These calculated values have been blurred a little, so none is exact

According to approximate HSE06, a vacant O site in rutile SnO2 (P42/mnm) has a transition level below conduction band (+1/0) of 0.61 eV.
According to approximate HSE06, a Sr_Hf substitution next to a H_i interstitial in polar orthorhombic HfO2 has a transition level above valence band (-1/-3) of 4.54 eV.